* Si4H8Br4STe (P-1, No. 2): ML-r2SCAN+rVV10 electron effective mass 1.16 m_e
* silicon lanthanum aluminum oxynitride glass (Si0.48La0.35Al0.17O0.781N0.639): ML-r2SCAN with HSE06's shift (remark: a learned potential made the glass; this method failed a lab check) estimated Tauc gap 4.24 eV
* Se0.5Si0.29Te0.11Ge0.1 glass: ML-r2SCAN+D3 (remark: a learned potential made the glass) formation energy -0.26 eV/atom
* Y4AgTe (Pm, No. 6): ML-r2SCAN+rVV10 estimated band gap 0.00 eV